{"compound": "TiSi", "space_group": "I41/amd", "system": "(001) surface", "method": "ML-DFT-r2SCAN", "surface energy [J/m²]": 1.95}
{"compound": "LiScPd2", "space_group": "Fm-3m", "system": "(211) surface", "method": "ML-DFT-r2SCAN", "surface energy [J/m²]": 1.34}
{"compound": "Cs3C14 (0001) surface", "space_group": "P-3m1, no. 164", "method": "ML-DFT-r2SCAN", "surface energy [J/m²]": 0.10}
{"compound": "Th2SnO2 (105) surface", "space_group": "I4/mmm, no. 139", "method": "ML-DFT-r2SCAN", "surface energy [J/m²]": 1.04}
{"compound": "LaRhAg (112) surface", "space_group": "Cmcm, no. 63", "method": "ML-DFT-r2SCAN", "surface energy [J/m²]": 0.93}
{"compound": "ScFe4Si2 (110) surface", "space_group": "Pnnm, no. 58", "method": "ML-DFT-r2SCAN", "surface energy [J/m²]": 2.12}
{"compound": "Zr7TiNi8BAs7 (10-2) surface", "space_group": "Pm, no. 6", "method": "ML-DFT-r2SCAN", "surface energy [J/m²]": 1.71}
{"compound": "ScSiI", "space_group": "P-3m1", "system": "(0001) surface", "method": "ML-DFT-r2SCAN", "surface energy [J/m²]": 0.04}
{"compound": "Ti5MoN6 (10-13) surface", "space_group": "P63/mmc, no. 194", "method": "ML-DFT-r2SCAN", "surface energy [J/m²]": 2.09}
{"compound": "CaBeS2", "space_group": "Pm", "system": "(10-1) surface", "method": "ML-DFT-r2SCAN", "surface energy [J/m²]": 0.49}
{"compound": "CaTi2Ga4 (211) surface", "space_group": "I4/mmm, no. 139", "method": "ML-DFT-r2SCAN", "surface energy [J/m²]": 1.28}
{"compound": "Na4PbO4", "space_group": "Cmcm", "system": "(221) surface", "method": "ML-DFT-r2SCAN", "surface energy [J/m²]": 0.56}
{"compound": "PbLaS (111) surface", "space_group": "P4/nmm, no. 129", "method": "ML-r²SCAN+rVV10", "surface energy [J/m²]": 0.69}
{"compound": "ReN2H", "space_group": "P63mc", "system": "(10-10) surface", "method": "ML-r²SCAN+rVV10", "surface energy [J/m²]": 2.50}
{"compound": "SrY2Sc2S3 (001) surface", "space_group": "P4/nmm, no. 129", "method": "ML-r²SCAN+rVV10", "surface energy [J/m²]": 0.51}
{"compound": "Bi3AsSe6 (320) surface", "space_group": "P21/m, no. 11", "method": "ML-r²SCAN+rVV10", "surface energy [J/m²]": 0.30}